A fitted model's guesses for possibly hypothetical materials.

I4/m Hf5Te4(100) on R3m InGaZnO4(11-20)
functional: ML-r2SCAN+rVV10
remark: this method failed a lab check
work of separation: 1.22 J m⁻²